Task: estimate the ML-r2SCAN+rVV10 with HSE06 band edges result for a hexagonal La(0001)/rhombohedral Sb2Te2Se(0001) stack (remark: this method failed a lab check).
Answer: electron injection barrier -0.2 eV

Task: estimate the ML-r2SCAN+rVV10 with HSE06 band edges result for P63/mmc Ta2AlC(0001) on Pnma PbBr2(001) (remark: this method failed a lab check).
Answer: electron injection barrier 0.7 eV

Q: What does ML-r2SCAN+rVV10 with HSE06 band edges give for R-3m PtCoO2(0001) on P-3m1 MgBr2(0001) (remark: this method failed a lab check)?
A: The electron injection barrier is 1.2 eV.

Task: estimate the ML-r2SCAN+rVV10 with HSE06 band edges result for Pm-3m SrTl(111) on P42/mnm TiO2(100) (remark: this method failed a lab check).
Answer: electron injection barrier 0.5 eV

Task: estimate the ML-r2SCAN+rVV10 with HSE06 band edges result for a tetragonal Ta4N5(001)/monoclinic La2SiO5(100) stack (remark: this method failed a lab check).
Answer: electron injection barrier 1.7 eV

Task: estimate the ML-r2SCAN+rVV10 with HSE06 band edges result for a 413 MAX phase AlTi4N3(0001)/cubic PbS(100) stack (remark: this method failed a lab check).
Answer: electron injection barrier 0.1 eV

Task: estimate the ML-r2SCAN+rVV10 with HSE06 band edges result for P42/mnm TaO2(110) on P63mc AlN(10-10), fit 2 (remark: this method failed a lab check).
Answer: electron injection barrier 2.5 eV

Task: estimate the ML-r2SCAN+rVV10 with HSE06 band edges result for a cubic Sr3SnO(110)/GeF3(110) [Fm-3m] stack (remark: this method failed a lab check).
Answer: electron injection barrier 0.9 eV

Task: estimate the ML-r2SCAN+rVV10 with HSE06 band edges result for an orthorhombic AuSn4(010)/cubic GaAs(100) stack (remark: this method failed a lab check).
Answer: electron injection barrier 0.9 eV

Q: What does ML-r2SCAN+rVV10 with HSE06 band edges give for a hexagonal YB2(10-10)/monoclinic Nb2O5(100) stack (remark: this method failed a lab check)?
A: The electron injection barrier is 0.4 eV.

Task: estimate the ML-r2SCAN+rVV10 with HSE06 band edges result for a cubic LaRu2(100)/pyrochlore La2Sn2O7(100) stack (remark: this method failed a lab check).
Answer: electron injection barrier 0.2 eV

Q: What does ML-r2SCAN+rVV10 with HSE06 band edges give for a tetragonal Fe2B(101)/orthorhombic RbO(011) stack (remark: this method failed a lab check)?
A: The electron injection barrier is 2.5 eV.

Q: What does ML-r2SCAN+rVV10 with HSE06 band edges give for a monoclinic MoTe2(001)/orthorhombic TiP2S6(110) stack (remark: this method failed a lab check)?
A: The electron injection barrier is 0.5 eV.

Q: What does ML-r2SCAN+rVV10 with HSE06 band edges give for a tetragonal MoSi2(001)/rhombohedral Ba2PCl(10-14) stack (remark: this method failed a lab check)?
A: The electron injection barrier is 0.6 eV.

Task: estimate the ML-r2SCAN+rVV10 with HSE06 band edges result for a B2 TmTl(111)/monoclinic Ag2SiS3(001) stack (remark: this method failed a lab check; 4f levels left out).
Answer: electron injection barrier 0.6 eV

Q: What does ML-r2SCAN+rVV10 with HSE06 band edges give for a CaF2-type NiSi2(110)/cubic InP(100) stack (remark: this method failed a lab check)?
A: The electron injection barrier is 0.5 eV.

Q: What does ML-r2SCAN+rVV10 with HSE06 band edges give for a cubic Laves phase MgCu2(110)/cubic Mg2Ge(111) stack (remark: this method failed a lab check)?
A: The electron injection barrier is 0.1 eV.

Q: What does ML-r2SCAN+rVV10 with HSE06 band edges give for a hexagonal Zr5Ge3(10-10)/zircon-type ZrSiO4(110) stack (remark: this method failed a lab check)?
A: The electron injection barrier is 1.4 eV.

Q: What does ML-r2SCAN+rVV10 with HSE06 band edges give for a GdFeO3-type SrRuO3(010)/cubic Li2Te(111) stack (remark: this method failed a lab check)?
A: The electron injection barrier is 2.2 eV.

Task: estimate the ML-r2SCAN+rVV10 with HSE06 band edges result for a monoclinic NbTe2(20-1)/cubic NaBr(100) stack (remark: this method failed a lab check).
Answer: electron injection barrier 3.5 eV

Task: estimate the ML-r2SCAN+rVV10 with HSE06 band edges result for a tetragonal Mo5Si3(110)/cubic ZrSe2(111) stack (remark: this method failed a lab check).
Answer: electron injection barrier 0.1 eV

Q: What does ML-r2SCAN+rVV10 with HSE06 band edges give for Pmmn Cu3Ge(100) on P-3m1 La2O2S(0001) (remark: this method failed a lab check)?
A: The electron injection barrier is 1.8 eV.

Q: What does ML-r2SCAN+rVV10 with HSE06 band edges give for a tetragonal FePt(001)/trigonal MgO2H2(0001) stack (remark: this method failed a lab check)?
A: The electron injection barrier is 3.9 eV.

Task: estimate the ML-r2SCAN+rVV10 with HSE06 band edges result for a monoclinic Ta2Se3(10-1)/SiO2(101) [I-42d] stack (remark: this method failed a lab check).
Answer: electron injection barrier 3.0 eV